Neural-network predictions (not calculations):

ML-r2SCAN+rVV10 run on orthorhombic AlGeSiP (No. 26) finished: static relative permittivity = 11.6
ML-HSE06 run on monoclinic yttrium orthoniobate (YNbO4) (No. 13), antisite Y on the Nb sublattice (Y_Nb) (remark: further charges may be stable) finished: acceptor level (-/0) above Ev = 0.90 eV
ML-r2SCAN run on tetragonal SnZrO4(112) surface (No. 88) finished: surface energy = 1.31 J m⁻²
ML-r2SCAN with HSE06 band edges run on TaPd3 on top of c-BN(001) (remark: this method failed a lab check) finished: n-type SBH = 3.13 eV
ML-r2SCAN+rVV10 run on glassy In-W-Zn-O (cation ratio In:W:Zn = 40:38:22) (remark: a learned potential made the glass) finished: material density = 6.53 g cm⁻³
ML-r2SCANh run on BaRaSr8O10 (R-3m) finished: ε_inf = 3.43
ML-r2SCAN run on amorphous Si54Ti46 oxynitride with 37% N (remark: a learned potential made the glass) finished: ΔEf = -2.19 eV per atom
ML-HSE06+SOC run on InGaP (In content 31.25%)–HgZnSe (Hg content 12.5%) heterointerface grown on GaAs(001) (remark: this method failed a lab check) finished: ΔEc (second layer relative to the first layer) = -0.40 eV
ML-r2SCAN+rVV10 with HSE06 band edges run on SrMnO3(100)/TlErS2(0001) junction (remark: 4f levels left out) finished: ΔEv (film relative to the substrate) = -1.82 eV
ML-r2SCAN+rVV10 run on InSe(0001) (P6_3/mmc)/SrCl2(111) interface (remark: this method failed a lab check) finished: work of separation W_sep = 0.20 J m⁻²
an ML model of the study of a defect (r2SCAN+rVV10, against HSE06's band edges) run on AcOCl (P4/nmm), interstitial H (remark: further charges may be stable) finished: mid-gap defect formation energy in the most favourable chemical-potential limit = 1.28 eV
ML-r2SCAN run on Ti3Ge (Pm-3m), (100) surface finished: surface energy = 1.83 J m⁻²